- orthorhombic Sr5CaAl2O8F2 in Fmm2: ML-DFT-r2SCAN hole mass 2.20 m_e
- orthorhombic Rb5Ca2Fe4OsO12 in Cmce: ML-r2SCAN+U hole mass 19.6 m_e